Estimates for ideal, clean interfaces

Crystal; Functional; Remark; Result
P6/mmm ThNi2(0001) on Pnma SrY2O4(001); surrogate r2SCAN+rVV10; this method failed a lab check: work of separation; work of separation (WoS) 1.41 J/m2
orthorhombic RuB2(100)/rhombohedral Sr2NI(10-14); surrogate r2SCAN+rVV10; this method failed a lab check: work of separation; work of separation (WoS) 2.12 J/m2
cubic ZrRu(110)/cubic perovskite KMgH3(110); surrogate r2SCAN+rVV10; this method failed a lab check: work of separation; work of separation (WoS) 1.95 J/m2
Pt(111) on a BaO-terminated BaSnO3(001) (cubic perovskite structure) substrate; surrogate r2SCAN+rVV10; this method failed a lab check: a work of adhesion's change between two substrates; interfacial cleavage energy 0.9 J/m2
hexagonal AuSn(10-10)/rhombohedral Ca2PI(0001); surrogate r2SCAN+rVV10; this method failed a lab check: work of separation; work of separation (WoS) 0.24 J/m2
hexagonal Pt2Ge(10-10)/cubic YIr2(100); surrogate r2SCAN+rVV10; -; work of separation (WoS) 3.43 J/m2
TiN(001) on a LiYF4(101) (scheelite structure) substrate; surrogate r2SCAN+rVV10; this method failed a lab check: a work of adhesion's change between two substrates; interfacial cleavage energy 0.58 J/m2
P63/mmc Os(0001) on Fm-3m Pt(100); surrogate r2SCAN+rVV10; -; work of separation (WoS) 5.21 J/m2
hexagonal Tc(0001)/cubic YN(100); surrogate r2SCAN+rVV10; this method failed a lab check: work of separation; work of separation (WoS) 2.2 J/m2
tetragonal Nb5Si3(110)/tetragonal CdZnTe2(100) [zincblende (110)]; surrogate r2SCAN+rVV10; this method failed a lab check: work of separation; work of separation (WoS) 2.15 J/m2
hexagonal Cr2AlC(0001)/tetragonal V3B2(110); surrogate r2SCAN+rVV10; -; work of separation (WoS) 5.76 J/m2
tetragonal CoSn2(110)/B2 YbIn(100); surrogate r2SCAN+rVV10; -; work of separation (WoS) 2.12 J/m2